ML-DFT (r2SCAN) gives HfSiO₄ with a crystalline WAlN₂ overlayer, interfacial oxygen 7 nm⁻² (remark: a learned potential made the glass) a work of separation with slabs frozen at the interface geometry of 3.16 J m-2.
ML-DFT (r2SCAN) gives Al₂O₃ with a largely disordered BaRe overlayer (remark: a learned potential made the glass) a work of separation with slabs frozen at the interface geometry of 2.56 J m-2.
ML-DFT (r2SCAN) predicts that Al₂O₃ with a crystalline HfW overlayer, interfacial oxygen 4.5 nm⁻² (remark: a learned potential made the glass) has a work of separation with slabs frozen at the interface geometry of 2.90 J m-2.
ML-DFT (r2SCAN) gives Al₂O₃ with a W₃In overlayer (remark: a learned potential made the glass) a work of separation with slabs frozen at the interface geometry of 0.77 J m-2.
ML-DFT (r2SCAN) gives ZrO₂ with a BeSn overlayer (remark: a learned potential made the glass) a work of separation with slabs frozen at the interface geometry of 2.00 J m-2.
ML-DFT (r2SCAN) gives HfO₂ with a crystalline Nb₃AlN₄ overlayer (remark: a learned potential made the glass) a work of separation with slabs frozen at the interface geometry of 2.37 J m-2.
ML-DFT (r2SCAN) gives HfO₂ with a V₃Rh overlayer (remark: a learned potential made the glass) a work of separation with slabs frozen at the interface geometry of 3.10 J m-2.
ML-DFT (r2SCAN) predicts that Al₂O₃ with a crystalline MoV overlayer, interfacial oxygen 2 nm⁻² (remark: a learned potential made the glass) has a work of separation with slabs frozen at the interface geometry of 2.29 J m-2.
ML-DFT (r2SCAN) gives SiO₂ with an Al₃Pt overlayer (remark: a learned potential made the glass) a work of separation with slabs frozen at the interface geometry of 0.90 J m-2.
ML-DFT (r2SCAN) gives ZrO₂ with a crystalline Ta₃MgN₄ overlayer (remark: a learned potential made the glass) a work of separation with slabs frozen at the interface geometry of 1.73 J m-2.
ML-DFT (r2SCAN) gives CrSi3 on amorphous Al2O3 with 2 O/nm² between them (remark: a learned potential made the glass) a work of separation with slabs frozen at the interface geometry of 1.87 J m-2.
ML-DFT (r2SCAN) predicts that crystalline Zr3NbC4 on amorphous HfSiO4 (remark: a learned potential made the glass) has a work of separation with slabs frozen at the interface geometry of 1.20 J m-2.
ML-DFT (r2SCAN) gives ZrO₂ with a largely disordered Hf₃Be overlayer, interfacial oxygen 4.5 nm⁻² (remark: a learned potential made the glass) a work of separation with slabs frozen at the interface geometry of 4.11 J m-2.
ML-DFT (r2SCAN) gives Sn3Ti on amorphous SiO2 (remark: a learned potential made the glass) a work of separation with slabs frozen at the interface geometry of 0.09 J m-2.
ML-DFT (r2SCAN) gives Zr3Bi on amorphous Al2O3 (remark: a learned potential made the glass) a work of separation with slabs frozen at the interface geometry of 1.38 J m-2.
ML-DFT (r2SCAN) predicts that Al₂O₃ with a Ti₃Mo overlayer (remark: a learned potential made the glass) has a work of separation with slabs frozen at the interface geometry of 3.70 J m-2.